Estimates for ideal, clean interfaces

We ran surrogate r2SCAN+rVV10 on Pnma Ca2Ge(011) on Pm-3m BaZrO3(110) and found that its work of separation (WoS) is 1 J m⁻².
When CuAl(001) (C2/m)/PbSe(100) (Fm-3m) is calculated with surrogate r2SCAN+rVV10 (remark: this method failed a lab check: work of separation), the work of separation (WoS) is 1.2 J m⁻².
We ran surrogate r2SCAN+rVV10 on Mo3Ga(111) (Pm-3n)/Ca3GeO(011) (Imma) (remark: this method failed a lab check: work of separation) and found that its work of separation (WoS) is 2.8 J m⁻².
We ran surrogate r2SCAN+rVV10 on the Rh(001)/N-terminated Ta2N(−12−11) interface (remark: this method has passed no lab check, and failed one on pairs that react) and found that its interfacial cleavage energy is 4.9 J m⁻².
When CdTe(100) (F-43m)/Ag2SiS3(001) (P21/c) is calculated with surrogate r2SCAN+rVV10, the work of separation (WoS) is 0.6 J m⁻².
When AgCuS(001) (Cmcm)/GaSe(0001) (P-6m2) is calculated with surrogate r2SCAN+rVV10, the work of separation (WoS) is 0.2 J m⁻².
When Ni2Si(100) (Pnma)/FePt(001) (P4/mmm) is calculated with surrogate r2SCAN+rVV10, the work of separation (WoS) is 4.5 J m⁻².
When Cr2AlC(0001) (P63/mmc)/ScGe(001) (Cmcm) is calculated with surrogate r2SCAN+rVV10, the work of separation (WoS) is 3.4 J m⁻².
We ran surrogate r2SCAN+rVV10 on Hf3Si2(110) (P4/mbm)/YOF(0001) (R-3m) (remark: this method failed a lab check: work of separation) and found that its work of separation (WoS) is 1.3 J m⁻².
We ran surrogate r2SCAN+rVV10 on I4/mmm WSi2(001) on I4/mmm Mn3Ga(001) and found that its work of separation (WoS) is 3.5 J m⁻².
When WN(10-12) (P-6m2)/Zr3Te(100) (I-4) is calculated with surrogate r2SCAN+rVV10, the work of separation (WoS) is 3.8 J m⁻².
We ran surrogate r2SCAN+rVV10 on Co(111) (Fm-3m)/Cu2SiS3(010) (Cc) (remark: this method failed a lab check: work of separation) and found that its work of separation (WoS) is 2.1 J m⁻².
When the Tl(0001)/ε-TaN-type TaN(10−11) interface is calculated with surrogate r2SCAN+rVV10 (remark: this method has passed no lab check, and failed one on pairs that react), the interfacial cleavage energy is 1.4 J m⁻².
We ran surrogate r2SCAN+rVV10 on Cu2CdGeSe4(001) (I-42m)/InGaO3(11-20) (P63/mmc) and found that its work of separation (WoS) is 0.8 J m⁻².
When AlGaN2(010) (Pmc21) [wurtzite (10-10)]/IrF3(10-11) (R-3c) is calculated with surrogate r2SCAN+rVV10, the work of separation (WoS) is 1.8 J m⁻².
When Sn(100) (I41/amd)/CuAu3(110) (Pm-3m) is calculated with surrogate r2SCAN+rVV10, the work of separation (WoS) is 1.9 J m⁻².
We ran surrogate r2SCAN+rVV10 on Pbcm PbO(100) on Pnnm CaCl2(010) and found that its work of separation (WoS) is 0.2 J m⁻².
When the Ir(111)/ReO3(110) interface is calculated with surrogate r2SCAN+rVV10 (remark: this method has passed no lab check, and failed one on pairs that react), the interfacial cleavage energy is 0.9 J m⁻².
We ran surrogate r2SCAN+rVV10 on CoSi2(110) (Fm-3m)/In4Sn3O12(001) (P-1) (remark: this method failed a lab check: work of separation) and found that its work of separation (WoS) is 2.1 J m⁻².
We ran surrogate r2SCAN+rVV10 on Tl(0001) (P63/mmc)/As2Te3(001) (C2/m) (remark: this method failed a lab check: work of separation) and found that its work of separation (WoS) is 0.5 J m⁻².
We ran surrogate r2SCAN+rVV10 on GaAs(110) (F-43m)/CsCl(100) (Pm-3m) and found that its work of separation (WoS) is 0.5 J m⁻².
We ran surrogate r2SCAN+rVV10 on Zn(0001) on B-ended VB2(0001) (aluminium diboride structure) (remark: this method has passed no lab check, and failed one on pairs that react) and found that its interfacial cleavage energy is 1.8 J m⁻².
When RuB2(100) (Pmmn)/GaF3(0001) (R-3c) is calculated with surrogate r2SCAN+rVV10 (remark: this method failed a lab check: work of separation), the work of separation (WoS) is 1.8 J m⁻².
We ran surrogate r2SCAN+rVV10 on La2BiO2(103) (I4/mmm)/ThTe(110) (Pm-3m) and found that its work of separation (WoS) is 1.3 J m⁻².
When Pd(100) (Fm-3m)/Sm2O2S(01-11) (P-3m1) is calculated with surrogate r2SCAN+rVV10 (remark: this method failed a lab check: work of separation), the work of separation (WoS) is 1.6 J m⁻².
We ran surrogate r2SCAN+rVV10 on Hf2Te(001) (C2/m)/YSi2(101) (I41/amd) and found that its work of separation (WoS) is 1.3 J m⁻².
When Pnnm CaBr2(100) on R-3m RbTbS2(10-14) is calculated with surrogate r2SCAN+rVV10, the work of separation (WoS) is 0.3 J m⁻².
When YSi(111) (Cmcm)/MgMoO4(110) (C2/m) is calculated with surrogate r2SCAN+rVV10 (remark: this method failed a lab check: work of separation), the work of separation (WoS) is 0.8 J m⁻².
We ran surrogate r2SCAN+rVV10 on Ta5N6(0001) (P63/mcm)/Sc3InN(100) (Pm-3m) and found that its work of separation (WoS) is 2.2 J m⁻².
When PtGe2(010) (Pnnm)/YAg(110) (Pm-3m) is calculated with surrogate r2SCAN+rVV10, the work of separation (WoS) is 2.5 J m⁻².
When Fddd TiGe2(010) on P63/mmc ZrNi3(10-10) is calculated with surrogate r2SCAN+rVV10, the work of separation (WoS) is 3.5 J m⁻².
When the Pd(001)/ZrN(110) interface is calculated with surrogate r2SCAN+rVV10 (remark: this method has passed no lab check, and failed one on pairs that react), the interfacial cleavage energy is 4.2 J m⁻².